# Properties predicted by machine learning

Within ML-r2SCAN meta-GGA, a neutral Ni vacancy in NiRu3 in P-6m2 (Ni-rich) is found to have a ΔE$_{f}$ of 1.68 eV. Within ML-r2SCAN meta-GGA, neutral $\mathrm{Va_{Y}}$ in YMg$_{4}$Pt$_{2}$ in P4$_{2}$/mnm, tetragonal (under yttrium-rich conditions) is found to have a ΔE$_{f}$ of 3.18 eV. A neutral As vacancy in NaAs in P212121 (As-rich) was studied in ML-r2SCAN meta-GGA, where its ΔE$_{f}$ equals 1.53 eV. Neutral $\mathrm{Va_{N}}$ in LaTi$_{4}$N$_{6}$ in Cmcm, orthorhombic (under nitrogen-rich conditions) was studied in ML-r2SCAN meta-GGA, where its ΔE$_{f}$ equals 2.73 eV. Within ML-r2SCAN meta-GGA, neutral $\mathrm{Va_{Pt}}$ in Ag$_{2}$PtSi in P2/c, monoclinic (under platinum-rich conditions) is found to have a ΔE$_{f}$ of 1.91 eV. Neutral $\mathrm{Va_{O}}$ in Ba$_{3}$AgSbO$_{6}$ in R-3c, rhombohedral (under oxygen-rich conditions) was studied in ML-r2SCAN meta-GGA, where its ΔE$_{f}$ equals 3.90 eV. A neutral O vacancy in Sr3Ga4O9 in P-1 (O-rich) was studied in ML-r2SCAN meta-GGA, where its ΔE$_{f}$ equals 4.14 eV. Within ML-r²SCAN+rVV10, neutral $\mathrm{Va_{Sb}}$ in ScSbTe$_{3}$ in Pnma, orthorhombic (under antimony-rich conditions) is found to have a ΔE$_{f}$ of 1.62 eV.